Values estimated by a neural network for known or invented materials (not calculations)

At the ML-DFT-r2SCAN level, Al2MgSiP4 (I-4, #82) shows an E_g (r2SCAN, no SOC) of 1.76 eV.